Machine-learning estimates for real and hypothetical materials (not simulated directly):

Formula & Symmetry & Case & Functional & Result \\
\hline
CrMoO6 & C2/m & - & ML-r²SCAN+rVV10 & cohesive energy of the solid 5.18 eV atom⁻¹ \\
Cs2NpF8 & I4/mmm, tetragonal & (211) surface, from the bulk band edges & ML-r²SCAN+U & E_vac − E_CBM 6.09 eV \\
P4O7Te & P-1, triclinic & - & ML-HSE06+D3 & predicted smallest direct gap 3.69 eV \\
Ba4Ca6Y2In2Sn13Au & Pc, monoclinic & - & ML-r2SCAN meta-GGA & absorption cross section per unit volume of a small sphere in water from 700 to 1350 nm 5.10 μm²/μm³ \\
ReGe53 & F-43m & - & ML-r2SCAN meta-GGA & electronic DOS at the Fermi energy 0.0655 per eV per atom \\
HoHg(110) [Pm-3m] deposited on Lu2O3(110) [Ia-3] & - & - & ML-r²SCAN+rVV10 & d_min (film–substrate) 2.18 Å \\
Rb4PtSe & P4/mmm, tetragonal & - & ML-r²SCAN+rVV10 & m* of holes parallel to the (001) plane 12.6 m0 \\
RbFeIO6 & P312, trigonal & - & ML-r2SCAN meta-GGA & predicted smallest direct gap 0.45 eV \\